# Surrogate-model predictions for materials that may not exist (not first-principles results)

ML-DD-RSH-CAM with spin-orbit coupling predicts that K4SiSnTe10 (space group I4/mcm) has a predicted VBM–CBM gap of 1.28 eV.
ML-HSE06 gives C9H12N4O3 (space group P-1) a predicted VBM–CBM gap of 3.85 eV.
ML-HSE06 gives Na3Nd3Hf2Ge2Se12 (space group P-1) (remark: 4f levels left out) a predicted VBM–CBM gap of 1.73 eV.
ML-HSE06+D3 gives LaCuS2 (space group I4_1/a) a predicted VBM–CBM gap of 2.19 eV.
ML-HSE06 gives Ba3ZrN3 (space group P63/m) a predicted VBM–CBM gap of 0.00 eV.
ML-HSE06 gives CsRb3Ag8Cl12 (space group Cmcm) a predicted VBM–CBM gap of 3.04 eV.
ML-HSE06 predicts that Rb6SeI4 (space group R-3c) has a predicted VBM–CBM gap of 2.76 eV.
ML-HSE06 gives SrLaInS4 (space group P2_1) a predicted VBM–CBM gap of 2.96 eV.